Estimated by a model fitted to DFT

Within ML-estimated HSE06, the Te_O-Ni_i complex in cubic Sc2O3 is found to have a binding energy (positive if they attract) (between neutral defects) of 0.7 eV.
Within estimated HSE06, the nearest-neighbour pair of Ta occupying one Cu site and interstitial Mn in cuprite Cu2O (remark: shallow levels aren't counted) is found to have a transition level above valence band (+1/0) of 1.77 eV.
Within ML-predicted HSE06, a nearest-neighbor pair of a vacancy on the Zn site and B substituting for Zn in InGaZnO4 [P2/m] (an ordered alloy) is found to have a Fermi-level-dependent binding energy at the conduction band's bottom of 1.14 eV.
Within surrogate HSE06, the C_N-Si_N pair in wurtzite GaN [P63mc] is found to have a binding energy of the -2 complex of -0.37 eV.
The first-neighbour pair formed by Lu on the Si sublattice and P at a site normally held by Si in beta-Si3N4 [P63/m] was studied in ML-estimated HSE06 (remark: shallow levels aren't counted), where its transition level above valence band (0/-2) equals 4.42 eV.
I hopping via vacancies in ZnS [F-43m] (zinc-blende, on S's site, paired with a vacancy of S, charge +1) was studied in ML-HSE06, where its migration energy equals 2.59 eV.
Within surrogate r2SCAN, interstitial B diffusion in ZrO2 [P42/nmc] (tetragonal, charge -1) is found to have a migration barrier of 1.59 eV.
Within surrogate HSE06, Te on Se's site next to interstitial C in zinc-blende ZnSe [F-43m] is found to have a binding energy (positive if they attract) (Te_Se(0) + C_i(+1) → Te_Se–C_i(+1)) of 0.3 eV.
Within ML-predicted r2SCAN, C migration by the interstitial mechanism in ZrSiO4 [I41/amd] (zircon-type, charge 0) is found to have an energy barrier for diffusion (excluding formation) of 1.91 eV.
Within ML-r2SCAN, interstitial Sb [+1] in HfSiO4 (zircon-type) is found to have an activation energy for migration of 0.69 eV.
Within ML-HSE06, La at a Ga site paired with interstitial F in β-Ga2O3 (remark: shallow levels aren't counted) is found to have a transition level above valence band (+1/0) of 0.73 eV.
A complex of substitutional Ca on the Al sublattice and an extra, interstitial Na atom in wurtzite AlN [P63mc] was studied in ML-HSE06 (remark: shallow levels aren't counted), where its position of the +1/0 level above the VBM equals 0.65 eV.
Ru on the Si site paired with interstitial F in zinc-blende SiGe (an ordered alloy) was studied in ML-HSE06, where its binding energy with the Fermi level at mid-gap equals 0.63 eV.
Within ML-r2SCAN, interstitially diffusing Hf in the 0 charge state in bixbyite Y2O3 is found to have a hopping barrier for long-range diffusion of 1.72 eV.
Within ML-predicted HSE06, the complex formed by calcium substituting for hafnium and vanadium at an interstitial site in monoclinic hafnium(IV) oxide (remark: shallow levels aren't counted) is found to have a transition level below conduction band (+3/+1) of 5.27 eV.
Diffusion of interstitial vanadium in GaSb (2+ charge state) was studied in ML-estimated r2SCAN meta-GGA, where its migration barrier equals 1.19 eV.
Within ML-predicted HSE06, the Te_O-H_i pair in B1 MgO (remark: shallow levels aren't counted) is found to have a transition level below conduction band (+1/-1) of 1.57 eV.
Within ML-HSE06, the first-neighbour pair formed by C at a site normally held by Zr and the Ti-on-Zr substitution in Hf0.5Zr0.5O2 in hafnia's polar orthorhombic form, with Hf and Zr in alternate (001) planes is found to have a binding energy (positive if they attract) (between neutral defects) of 0.51 eV.
Within estimated HSE06, a H_i interstitial beside a Be_i interstitial in α-quartz SiO2 is found to have a binding energy of the pair in charge state -1 of 0.46 eV.
A nearest-neighbor pair of zinc on the tin site and sodium replacing a tin atom in rutile SnO2 [P42/mnm] was studied in ML-estimated HSE06, where its binding energy (positive if they attract) (Na_Sn(-2) + Zn_Sn(-2) → Na_Sn–Zn_Sn(-4)) equals -0.78 eV.
Mo at a site normally held by In in the first coordination shell of the P-on-O substitution in bixbyite In2O3 was studied in surrogate HSE06, where its fixed-charge binding energy (q = +4) equals -0.44 eV.
Within ML-estimated HSE06, the 1NN complex of Te at a site normally held by O with C at a site normally held by Al in α-Al2O3 is found to have a binding energy associated with C_Al(+1) + Te_O(0) → C_Al–Te_O(+1) of 2.43 eV.
A single La vacancy and C at a site normally held by O side by side in rhombohedral LaAlO3 [R-3c] was studied in ML-HSE06, where its binding energy (positive if they attract) (C_O(-1) + v_La(-3) → C_O–v_La(-4)) equals -0.45 eV.
As on P's site next to S on P's site in zinc-blende GaP [F-43m] was studied in estimated HSE06, where its fixed-charge binding energy (q = +1) equals -0.02 eV.